{"compound": "Co₂Pd₃Ge", "space_group": "Fd3̄m", "method": "ML-r2SCAN meta-GGA", "resistivity at 300 K [μΩ cm]": 22}
{"compound": "RhPd3Al8", "space_group": "P2/m", "method": "ML-r2SCAN meta-GGA", "resistivity at 300 K [μΩ cm]": 11}
{"compound": "Sr₂La₃Y₇Ir₂", "space_group": "P3̄1m", "method": "ML-r2SCAN meta-GGA", "resistivity at 300 K [μΩ cm]": 123}
{"compound": "YMg₄Zr₄Sc", "space_group": "Pbca", "method": "ML-r2SCAN meta-GGA", "resistivity at 300 K [μΩ cm]": 89}
{"compound": "Ni₂Zn₂H", "space_group": "Cmce", "method": "ML-DFT (PBEsol)", "resistivity at 300 K [μΩ cm]": 9}
{"compound": "TaMoHfSn", "space_group": "Pmm2", "method": "ML-r2SCAN meta-GGA", "resistivity at 300 K [μΩ cm]": 69}
{"compound": "Mg₅Sc₆Cu₉As₄Rh₆", "space_group": "Immm", "method": "ML-DFT (PBEsol)", "resistivity at 300 K [μΩ cm]": 40}
{"compound": "TaIr", "space_group": "Pmma", "method": "ML-PBEsol+SOC", "resistivity at 300 K [μΩ cm]": 26}
{"compound": "Lu7ScGa2Pt14", "space_group": "P4/mmm", "method": "ML-r2SCAN meta-GGA", "resistivity at 300 K [μΩ cm]": 14}
{"compound": "Sb₂In", "space_group": "P6̄2m", "method": "ML-r2SCAN meta-GGA", "resistivity at 300 K [μΩ cm]": 42}
{"compound": "La2FeRhTe6", "space_group": "P1", "method": "ML-r2SCAN meta-GGA", "resistivity at 300 K [μΩ cm]": 174}
{"compound": "Ta8Al4Ga6C3", "space_group": "P-6c2", "method": "ML-r2SCAN meta-GGA", "resistivity at 300 K [μΩ cm]": 45}